Output of a DFT surrogate for real and hypothetical materials.

Task: estimate the ML model of a dielectric-dependent hybrid + SOC result for the interface of β-Al$_{0.75}$In$_{0.5}$Ga$_{0.75}$O$_3$ with β-Ga$_2$O$_3$, coherently strained to (010)-oriented β-Al$_{0.25}$Ga$_{1.75}$O$_3$ (remark: this method failed a lab check).
Answer: hole barrier from β-Al$_{0.75}$In$_{0.5}$Ga$_{0.75}$O$_3$ into β-Ga$_2$O$_3$ 0.08 eV

Task: estimate the ML-r2SCAN with HSE06 band edges result for a film of Pd$_3$Sn on AlAs(110) (remark: this method failed a lab check).
Answer: n-type Schottky barrier 0.90 eV

Q: What does ML-r2SCAN+rVV10 give for bilayer Cu$_3$Te$_4$ (remark: this method failed a lab check)?
A: The work of separation W$_{sep}$ is 0.451 J m-2.

Task: estimate the ML-r2SCAN, quasi-harmonic to first order result for the Y-Ti-Co compound Y$_2$TiCo$_{16}$ (space group P-6).
Answer: r²SCAN orientation-averaged coefficient of linear thermal expansion at 300 K 11.7 10⁻⁶/K

Task: estimate the ML-r2SCAN+rVV10 result for amorphous 51SnO$_2$-36GeO$_2$-13WO$_3$ (mol%) (remark: a learned potential made the glass).
Answer: density 5.62 g/cc

Q: What does ML-HSE06 hybrid DFT give for O vacancy in KPaV2O8 (space group P-3m1) (remark: further charges may be stable)?
A: The ε(+1/0) − E$_v$ is 4.10 eV.

Q: What does ML-r2SCAN meta-GGA give for a crystalline Ni$_3$Ru/ZrO$_2$ gate stack (remark: a learned potential made the glass; this method failed a lab check)?
A: The effective workfunction Φ$_{eff}$ is 4.55 eV.

Task: estimate the ML-r2SCAN with HSE06's shift result for amorphous Mo95B5 oxynitride with 7% N (remark: a learned potential made the glass; this method failed a lab check).
Answer: predicted Tauc gap 3.69 eV

Task: estimate the ML-r2SCAN+U result for aluminum chromium vanadium oxide (AlCr$_2$VO$_6$) (space group R3).
Answer: shear modulus 117 GPa

Task: estimate the ML-r2SCAN meta-GGA result for the Pr-Pt-Ga compound PrPt$_4$Ga (space group P-6m2).
Answer: shear modulus 67 GPa

Q: What does ML-r2SCAN meta-GGA give for a Co$_3$Pt/ZrO$_2$ gate stack, with 2 interfacial O atoms per nm² (remark: a learned potential made the glass)?
A: The ideal work of separation with unrelaxed surfaces is 2.30 J m-2.

Q: What does ML-r2SCAN meta-GGA give for a solid solution of calcium in copper at a temperature of 800 K?
A: The ΔG$_{seg}$ at grain boundaries is -1.33 eV.

Task: estimate the ML-r2SCAN+rVV10 result for tantalum fluoride (TaF$_4$) (space group C2/m) (remark: without LO-TO splitting).
Answer: highest phonon wavenumber at q = 0 (without LO–TO splitting) 711 1/cm

Q: What does ML-r2SCAN+rVV10 with HSE06 band edges give for tetragonal TiAlN$_2$(001) [rock salt (100)] deposited on monoclinic Ba$_2$ZnO$_3$(001) (remark: this method failed a lab check)?
A: The n-type Schottky barrier is 0.30 eV.

Task: estimate the ML-r2SCAN meta-GGA result for a film of Nb$_3$Sb on GaP(110).
Answer: γ$_{int}$ 0.66 J m-2

Task: estimate the ML-r2SCAN meta-GGA result for strontium calcium phosphide (SrCa$_2$P$_2$) (space group P-3m1).
Answer: predicted energy gap 2.00 eV